{"compound": "Al₂₃Ge₆MoO₄₈", "space_group": "Pm", "method": "ML-HSE06", "estimated direct gap Eg^dir [eV]": 2.64}
{"compound": "Li₁₄Ca₇ZrSn₂Se₂₀", "space_group": "Pnn2", "method": "ML-r2SCAN+rVV10", "hole effective mass along the c axis [m0]": 1.46}